Output of a DFT surrogate:

SrCrTiO6 [P-31m, no. 162]; ML-DFT-HSE06; birefringence 0.651
Ag2Al2SeS3 [C2, no. 5]; ML-r²SCAN and r²SCAN+rVV10; birefringence 0.084